Neural-network predictions for materials that may not exist (not simulated directly).

When a-Te$_{0.56}$Se$_{0.24}$Sb$_{0.14}$Ga$_{0.06}$ is calculated with an ML model of a learned potential, the volumetric mass density is 5.56 g/cm3.
We ran ML-HSEsol on Ce$_{2}$GeAt$_{2}$ (#164) (remark: without LO-TO splitting) and found that its highest phonon wavenumber at q = 0 (without LO–TO splitting) is 175 cm⁻¹.